Estimated by a model fitted to DFT

wurtzite gallium mononitride (P6_3mc), As incorporated on the Ga sublattice neighboring the Be interstitial
functional: surrogate HSE06
remark: shallow levels aren't counted
transition level above valence band (+1/0): 2.88 eV

corundum (aluminum(III) oxide), La incorporated on the Al sublattice neighboring Li incorporated on the Al sublattice
functional: ML-predicted HSE06
remark: shallow levels aren't counted
transition level above valence band (+1/0): 0.96 eV

m-hafnium(IV) oxide, I incorporated on the O sublattice neighboring a Hf monovacancy
functional: ML-predicted HSE06
remark: shallow levels aren't counted
transition level above valence band (-1/-3): 2.79 eV

HfZrO4 (Pc), Sr on Hf's site next to interstitial F, an ordered alloy
functional: ML-predicted HSE06
remark: shallow levels aren't counted
transition level above valence band (+1/0): 0.63 eV

wurtzite aluminium nitride (P6_3mc), Ca incorporated on the Al sublattice neighboring Ta incorporated on the Al sublattice
functional: surrogate HSE06
remark: shallow levels aren't counted
transition level above valence band (+1/0): 4.08 eV

β-gallium sesquioxide, P incorporated on the O sublattice neighboring the H interstitial
functional: ML-predicted HSE06
remark: shallow levels aren't counted
transition level above valence band (+2/0): 2.06 eV

low quartz (silicon(IV) oxide), F incorporated on the O sublattice neighboring the K interstitial
functional: ML-predicted HSE06
remark: shallow levels aren't counted
transition level above valence band (0/-2): 7.47 eV